Estimated by a model fitted to DFT

monoclinic hafnia (space group P21/c), La_Hf–Va_Hf center
functional: ML-estimated HSE06
remark: shallow levels aren't counted
acceptor ionization energy (0/−): 1.12 eV

corundum (aluminum oxide), Ag_Al–Si_Al center
functional: ML-estimated HSE06
remark: shallow levels aren't counted
(2+/+) double donor level above the valence band: 0.13 eV

alpha-quartz silicon dioxide (space group P3221), Li_i–Na_i center
functional: ML-HSE06
remark: shallow levels aren't counted
(2+/0) transition level above the valence band: 5.12 eV

wurtzite gallium(III) nitride (space group P63mc), Al_Ga–I_N center
functional: ML-HSE06
remark: shallow levels aren't counted
(2+/0) transition level above the valence band: 2.87 eV

HfZrO4 (space group Pc), C on O's site next to Na on Zr's site, an ordered alloy
functional: ML-predicted HSE06
remark: shallow levels aren't counted
(3−/5−) transition level above the valence band: 4.01 eV

zinc-blende boron nitride, Mg_B–Va_N center
functional: ML-estimated HSE06
remark: shallow levels aren't counted
acceptor ionization energy (0/−): 4.84 eV

2H-tungsten diselenide, B_W–Mo_W center
functional: estimated HSE06
remark: shallow levels aren't counted
(−/2−) double acceptor level above the valence band: 0.71 eV

c-silicon, Cu_i–Ni_i center
functional: ML-predicted HSE06
remark: shallow levels aren't counted
(+/0) donor level above the valence band: 0.97 eV

beta-gallium(III) oxide, F_O–W_Ga center
functional: ML-HSE06
remark: shallow levels aren't counted
(2+/+) double donor level above the valence band: 2.98 eV

monoclinic zirconium dioxide, P_O–Si_Zr center
functional: ML-predicted HSE06
remark: shallow levels aren't counted
(5+/3+) transition level above the valence band: 2.18 eV

4H-silicon carbide (space group P63mc), Sn_C–F_i center
functional: estimated HSE06
remark: shallow levels aren't counted
acceptor ionization energy (0/−): 1.37 eV

IGZO (space group P2/m), Li_Zn–Na_Ga center, ordered alloy structure
functional: surrogate HSE06
remark: shallow levels aren't counted
(2−/3−) triple acceptor level above the valence band: 1.75 eV

w-aluminum nitride, B_Al–C_i center
functional: ML-estimated HSE06
remark: shallow levels aren't counted
(4+/2+) transition level above the valence band: 0.61 eV